Learned estimates of DFT results for materials that may not exist (not calculations)

1. triclinic C17W3O34 in P1: ML-r2SCAN+U estimated V(∂Eg^dir/∂V) 0.07 eV
2. MnGeVO6 in P42nm: ML-r2SCAN+U estimated V(∂Eg^dir/∂V) -2.18 eV
3. triclinic RaSr2Ca3Hf4O14 in P1: ML-DFT-r2SCAN estimated V(∂Eg^dir/∂V) -1.95 eV
4. ZrVSi2O7 in C2: ML-r2SCAN+U estimated V(∂Eg^dir/∂V) 3.86 eV
5. SrCa3Ag4P4 in Pnma: ML-DFT-r2SCAN estimated V(∂Eg^dir/∂V) -1.57 eV
6. rhombohedral Cs4SnCl6 in R-3c: ML-r2SCAN+rVV10 estimated V(∂Eg^dir/∂V) 0.99 eV
7. orthorhombic YTeO3(NO3) in Cmce: ML-r2SCAN+rVV10 estimated V(∂Eg^dir/∂V) 2.46 eV
8. orthorhombic RbBaAsSe4 in Pnma: ML-r2SCAN+rVV10 estimated V(∂Eg^dir/∂V) 2.18 eV
9. orthorhombic Sc7N9 in Cmcm: ML-DFT-r2SCAN estimated V(∂Eg^dir/∂V) 1.37 eV
10. monoclinic TlSb3ON3 in C2/c: ML-DFT-r2SCAN estimated V(∂Eg^dir/∂V) 2.15 eV
11. GeF2 in Pnma: ML-r2SCAN+rVV10 estimated V(∂Eg^dir/∂V) 0.20 eV
12. triclinic KP15 in P-1: ML-r2SCAN+rVV10 estimated V(∂Eg^dir/∂V) 1.87 eV
13. orthorhombic BaB2Te4 in Cccm: ML-r2SCAN+rVV10 estimated V(∂Eg^dir/∂V) 2.25 eV
14. monoclinic Ba2Co(PO4)2 in P21/c: ML-r2SCAN+U estimated V(∂Eg^dir/∂V) 0.04 eV
15. monoclinic Ba3Sc2B2O9 in C2/m: ML-DFT-r2SCAN estimated V(∂Eg^dir/∂V) -2.64 eV
16. monoclinic ScTaO4 in P21/c: ML-r2SCAN+U estimated V(∂Eg^dir/∂V) -0.97 eV